A fitted model's guesses for materials that may not exist (not first-principles results)

ScNiSb (F-43m, #216), at 300 K
functional: ML-DFT-r2SCAN
isotopically pure κph: 15.6 W/(m K)

Ag2MgSnS4 (I-4, #82)
functional: ML-DFT-r2SCAN
isotropic average of the lattice thermal conductivity tensor at 300 K without isotopic disorder (phonon Boltzmann equation, r2SCAN meta-GGA): 0.71 W/(m K)